Properties predicted by machine learning for possibly hypothetical materials (not first-principles results).

Within ML-r²SCAN+rVV10, the Nb-terminated NbB2 (0001)–Cu (111) interface (remark: this method failed a lab check) is found to have a work of separation of 4.31 J m-2.
the KCl (001)–CuAu (101) interface was studied in ML-r²SCAN+rVV10 with HSE06 band edges, where its n-type Schottky barrier height equals 3.15 eV.
Sr5La5Zn6 (No. 3) was studied in ML-DFT-r2SCAN, where its plasma energy equals 1.49 eV.
Al and Tm on each other's sites in Tm5Al2O2 (Imma) (charge: 0) was studied in ML-DFT-r2SCAN, where its swap energy ΔE_swap for two nearby atoms equals 2.86 eV.
Within ML-r²SCAN+rVV10 with HSE06 band edges, the LiF (110)–Pt3Sn (111) interface is found to have an n-type Schottky barrier height of 6.30 eV.
Sr4Zn4Sn19 (No. 217) was studied in ML-DFT-r2SCAN, where its formation energy per atom equals -0.21 eV atom⁻¹.
NaFO2·3H2O (No. 2) was studied in ML-r²SCAN and r²SCAN+rVV10, where its high-frequency dielectric constant ε_∞ equals 2.10.
Within ML-r²SCAN+rVV10, glassy Te0.43In0.23Ge0.2Sb0.14 (remark: a learned potential made the glass) is found to have a Young's modulus E of 30.6 GPa.
A rhodium-for-magnesium substitution (Rh_Mg) in CaMg2As2 (No. 164) was studied in ML-r²SCAN+rVV10 with HSE06 band edges (remark: further charges may be stable), where its (+/0) thermodynamic transition level above the valence band edge equals 0.36 eV.
Li2ScAlO4 (No. 5) was studied in ML-DFT-r2SCAN (remark: without LO-TO splitting), where its highest-frequency Γ mode without LO–TO splitting equals 696 cm-1.
Within ML-DFT-r2SCAN, a (001)-oriented surface of Ta2Fe2CuPt (No. 115) is found to have a work function Φ of 4.44 eV.
In0.1875Al0.125Ga0.6875As0.875P0.125/Zn0.875Mg0.125S0.375Se0.5Te0.125 on ZnSe(001) was studied in ML-HSE06 + SOC (remark: this method failed a lab check), where its conduction band lineup (Zn0.875Mg0.125S0.375Se0.5Te0.125 measured from In0.1875Al0.125Ga0.6875As0.875P0.125) equals 0.15 eV.